About these data: all values are estimated by a machine-learned model of the named method and are neither calculated nor measured. Some random noise has been added.

For the relaxed adhesion energy (work per area to split the interface, minimized over which surface keeps the impurity) for Ag(111) deposited over 1.7e14 atoms/cm² of C on Hf-ended aluminium diboride-type HfB2(0001) (remark: not checked against measurements), the ML-r2SCAN value is about 3.0 J/m².
Property: pair binding energy (energy of the isolated neutral defects minus that of the neutral pair); system: Y substituting for Si adjacent to a single Pt atom replacing Si in SiGe (F-43m); ML-HSE06 value: about 1.3 eV.
In the case of the Al(001)/β-gallia-type Ga2O3(010) boundary decorated with 5.8e14 B atoms per square centimetre (remark: this method failed a lab check: a work of adhesion's change between two substrates), the interfacial work of separation (both surfaces relaxed, impurity retained by the one that binds it more strongly) from ML-r2SCAN+rVV10 is 2.0 J/m².
If you need the segregation energy (best interface site versus semiconductor bulk, negative values favour pile-up) for the Sn_Si substitutional defect at the interface that Si(110) forms with NiB (relaxed from COD 9008947) (remark: an idealized interface), ML-r2SCAN gives -0.66 eV.
The ML-HSE06 functional places the neutral-pair binding energy for a single S interstitial as a nearest neighbour of an extra N atom between lattice sites in Ge (Fd-3m) at 2.1 eV.
